Approximate values: calculated results with some random noise added.

Modelling a-SiO2 with a Zn3Os overlayer (remark: a learned potential made the glass; doubtful) with approximate r2SCAN with HSE06 band edges, one finds that the p-type Schottky barrier height is about 5.31 eV.
Result for the cubic MgS(100)/orthorhombic SrBi2Ta2O9(100) heterointerface, approximate r2SCAN+rVV10 with HSE06 band edges level, Ec(MgS) - Ec(SrBi2Ta2O9): 1.32 eV.
With approximate hybrid DFT (HSE06), the metastable trap depth Ec − Et (−/0) for Ga on Sn's site next to Na on Sn's site in alpha-SnO (P4/nmm) is about 0.07 eV.
In the case of the In0.9375Ga0.0625As0.25P0.75–In0.625Al0.375As heterointerface, (001) orientation, at the in-plane lattice constant of InP, the Ev(In0.9375Ga0.0625As0.25P0.75) - Ev(In0.625Al0.375As) from approximate HSE06 + spin-orbit coupling is 0.02 eV.
The approximate hybrid DFT (HSE06) data give the binding energy of the complex (energy released on pairing) for neutral defects for a P-for-S substitution adjacent to a W-for-Mo substitution in 2H-MoS2 as about -0.49 eV.
The approximate DFT (r2SCAN) value of the energy for Si-site substitution in the Si0.75Ge0.25 interior with respect to the main interfacial site for Ga in place of Ge or Si at the interface of Si0.75Ge0.25 on Si(110) (1.19×10¹⁴ per cm²) (remark: the alloy is an ordered stand-in) is 0.0 eV.
Within the approximate r2SCAN (VASP, relaxed) approximation, the energy change on segregation from the bulk for S in a void of the film (site 1, with 2 Ti and 3 Si as neighbours) at a contact of amorphous Ti0.50Si0.50 on Si, sample 11 takes the value -2.36 eV.
